Estimates for ideal, clean interfaces

Compound  Functional  Remark  Result
Nb(110) on HfC(001) (rock salt structure)  estimated r2SCAN+rVV10  this method has passed no lab check, and failed one on pairs that react  work of separation (WoS) 3.3 J/m²
CoGa₃(111) covered by molybdenum phosphide (101̄1)  estimated r2SCAN+rVV10  -  work of interfacial separation 2.67 J/m²
TmMg(110) covered by MnPd(001)  estimated r2SCAN+rVV10  -  work of interfacial separation 2.84 J/m²
tetragonal hafnium oxide (101) covered by cobalt aluminide (111)  estimated r2SCAN+rVV10  this method failed a lab check: work of separation  work of interfacial separation 1.91 J/m²
P63/mmc Be(10-11) on R-3m NaInSe2(10-14)  estimated r2SCAN+rVV10  this method failed a lab check: work of separation  work of interfacial separation 0.86 J/m²
lithium sulfide (111) covered by platinum silicide (100)  estimated r2SCAN+rVV10  this method failed a lab check: work of separation  work of interfacial separation 0.97 J/m²
Mo₅Ge₃(110) covered by HgIn(011̄2)  estimated r2SCAN+rVV10  -  work of interfacial separation 2.2 J/m²
BaNb₄O₆(100) covered by platinum(100)  estimated r2SCAN+rVV10  -  work of interfacial separation 4.19 J/m²
Fm-3m KF(100) on Pa-3 RuS2(100)  estimated r2SCAN+rVV10  -  work of interfacial separation 0.4 J/m²
gadolinium vanadate (110) covered by titanium(0001)  estimated r2SCAN+rVV10  this method failed a lab check: work of separation  work of interfacial separation 2.89 J/m²
P-421m BaS3(100) on I4/mmm Bi2O2Se(112)  estimated r2SCAN+rVV10  -  work of interfacial separation 0.39 J/m²
Cmcm HfSi2(001) on I4/mcm W2B(211)  estimated r2SCAN+rVV10  -  work of interfacial separation 4.24 J/m²
palladium(111) covered by YAg(100)  estimated r2SCAN+rVV10  -  work of interfacial separation 4.7 J/m²
rubidium hexachloroplatinate (111) covered by ThNi₂(0001)  estimated r2SCAN+rVV10  this method failed a lab check: work of separation  work of interfacial separation 2.33 J/m²
Im-3m Na(110) on Fm-3m PbS(100)  estimated r2SCAN+rVV10  this method failed a lab check: work of separation  work of interfacial separation 0.58 J/m²
InGaO₃(0001) covered by lanthanum fluorosulfide (001)  estimated r2SCAN+rVV10  -  work of interfacial separation 0.88 J/m²